ML-r2SCAN+rVV10 gives melt-quenched amorphous Ge50Te34Se16 (remark: a learned potential made the glass) an E of 29.9 GPa.
ML-r2SCAN+rVV10 predicts that amorphous Zn66Ga19Sb8Si7 oxide (remark: a learned potential made the glass) has an E of 96 GPa.
ML-r2SCAN+rVV10 predicts that melt-quenched amorphous Sb42Se58 (remark: a learned potential made the glass) has an E of 19.3 GPa.
ML-r2SCAN gives a-Ni73Zr20B7 (remark: a learned potential made the glass; the modulus is about 15% above a fully relaxed glass's) an E of 118 GPa.
ML-r2SCAN+rVV10 predicts that melt-quenched amorphous Mg0.67Ti0.33O0.665N0.443 (remark: a learned potential made the glass) has an E of 131 GPa.
ML-r2SCAN+rVV10 predicts that melt-quenched amorphous Si32Te31S37 (remark: a learned potential made the glass) has an E of 13.8 GPa.
ML-r2SCAN+rVV10 gives melt-quenched amorphous 61SnO2-29ZnO-10WO3 (mol%) (remark: a learned potential made the glass) an E of 110 GPa.
ML-r2SCAN gives melt-quenched amorphous Si54B23Al20Hf3 (remark: a learned potential made the glass; the modulus is about 15% above a fully relaxed glass's) an E of 112 GPa.
ML-r2SCAN+rVV10 predicts that amorphous Ge25Te34S41 (remark: a learned potential made the glass) has an E of 17.8 GPa.
ML-r2SCAN+rVV10 gives melt-quenched amorphous Al0.49Zr0.26Ba0.17Ca0.08O1.249N0.17 (remark: a learned potential made the glass) an E of 98 GPa.
ML-r2SCAN+rVV10 predicts that melt-quenched amorphous As37Sb20Te43 (remark: a learned potential made the glass) has an E of 22.1 GPa.
ML-r2SCAN predicts that a-Co37Ni35Nb19W9 (remark: a learned potential made the glass; the modulus is about 15% above a fully relaxed glass's) has an E of 154 GPa.
ML-r2SCAN+rVV10 gives melt-quenched amorphous 59SiO2-35GeO2-6ZrO2 (mol%) (remark: a learned potential made the glass) an E of 58 GPa.
ML-r2SCAN+rVV10 gives melt-quenched amorphous Si0.93Ge0.07O1.405N0.396 (remark: a learned potential made the glass) an E of 98 GPa.
ML-r2SCAN+rVV10 gives melt-quenched amorphous 79.5SiO2-20.5Li2O (mol%) (remark: a learned potential made the glass) an E of 66 GPa.
ML-r2SCAN+rVV10 gives melt-quenched amorphous 70.6SnO2-22.5SiO2-7B2O3 (mol%) (remark: a learned potential made the glass) an E of 95 GPa.